1. RuB26N27 (Cm): ML-r2SCAN isotropic average of the lattice thermal conductivity tensor at 300 K without isotopic disorder (phonon Boltzmann equation, r2SCAN meta-GGA) 89 W/mK
2. C8H8O4F2 (P-1): ML-r2SCAN isotropic average of the lattice thermal conductivity tensor at 300 K without isotopic disorder (phonon Boltzmann equation, r2SCAN meta-GGA) 1.9 W/mK
3. Cu2Fr2HfS4 (C2/m): ML-r2SCAN isotropic average of the lattice thermal conductivity tensor at 300 K without isotopic disorder (phonon Boltzmann equation, r2SCAN meta-GGA) 1.4 W/mK
4. PbZnO2 (Pbca), temperature: 300: ML-r2SCAN isotropic average of the lattice thermal conductivity tensor at 300 K without isotopic disorder (phonon Boltzmann equation, r2SCAN meta-GGA) 1.1 W/mK
5. Al10O16Zn (R3m), at a temperature of 300 K: ML-r2SCAN lattice thermal conductivity without isotope scattering 22 W/mK
6. As3Fe2P (Pm), at a temperature of 300 K: ML-r2SCAN lattice thermal conductivity without isotope scattering 29 W/mK
7. AsSbSe3 (Pnma): ML-r2SCAN+rVV10 isotropic average of the lattice thermal conductivity tensor at 300 K without isotopic disorder (phonon Boltzmann equation, r2SCAN meta-GGA) 1.0 W/mK
8. O6STa2 (Pnma): ML-r2SCAN isotropic average of the lattice thermal conductivity tensor at 300 K without isotopic disorder (phonon Boltzmann equation, r2SCAN meta-GGA) 5 W/mK
9. Al5Gd3O12 (Pm), temperature: 300: ML-r2SCAN isotropic average of the lattice thermal conductivity tensor at 300 K without isotopic disorder (phonon Boltzmann equation, r2SCAN meta-GGA) 9 W/mK
10. FGdMoO4 (P2_1/c), at a temperature of 300 K: ML-r2SCAN lattice thermal conductivity without isotope scattering 2.0 W/mK
11. CuLa2O6Pb2 (P2_1/c), at a temperature of 300 K: ML-r2SCAN lattice thermal conductivity without isotope scattering 1.9 W/mK
12. Cs2NpTe3 (Cmcm): ML-r2SCAN+rVV10 isotropic average of the lattice thermal conductivity tensor at 300 K without isotopic disorder (phonon Boltzmann equation, r2SCAN meta-GGA) 0.6 W/mK
13. AlInAg2Te2S2 (Cc): ML-r2SCAN isotropic average of the lattice thermal conductivity tensor at 300 K without isotopic disorder (phonon Boltzmann equation, r2SCAN meta-GGA) 0.7 W/mK
14. Ca6O18W3Y2 (R-3m), at a temperature of 300 K: ML-r2SCAN lattice thermal conductivity without isotope scattering 2.5 W/mK
15. Ba3InLaO6 (R-3c), at a temperature of 300 K: ML-r2SCAN lattice thermal conductivity without isotope scattering 3.1 W/mK
16. Ba4Ca2Mg3N12W3 (Pmn2_1), at a temperature of 300 K: ML-r2SCAN lattice thermal conductivity without isotope scattering 2.3 W/mK
17. Na3O7Si2Tm (P2/c), at a temperature of 300 K: ML-r2SCAN lattice thermal conductivity without isotope scattering 1.7 W/mK
18. MgSSeZn (P3m1): ML-r2SCAN isotropic average of the lattice thermal conductivity tensor at 300 K without isotopic disorder (phonon Boltzmann equation, r2SCAN meta-GGA) 17 W/mK
19. MoO6Sn3 (P6_322), at a temperature of 300 K: ML-r2SCAN+rVV10 lattice thermal conductivity without isotope scattering 2.7 W/mK
20. LaO6Rh3 (C2/m), temperature: 300: ML-r2SCAN isotropic average of the lattice thermal conductivity tensor at 300 K without isotopic disorder (phonon Boltzmann equation, r2SCAN meta-GGA) 22 W/mK
21. MgSeO4 (Cmcm), at 300 K: ML-r2SCAN+U lattice thermal conductivity without isotope scattering 9 W/mK
22. B2 IK, at a temperature of 300 K: ML-r2SCAN+rVV10 lattice thermal conductivity without isotope scattering 1.0 W/mK
23. As2Bi2Cs5In2Na (Cm): ML-r2SCAN+rVV10 isotropic average of the lattice thermal conductivity tensor at 300 K without isotopic disorder (phonon Boltzmann equation, r2SCAN meta-GGA) 0.4 W/mK
24. MgO6Pt2Zn (R3c), at a temperature of 300 K: ML-r2SCAN+U lattice thermal conductivity without isotope scattering 21 W/mK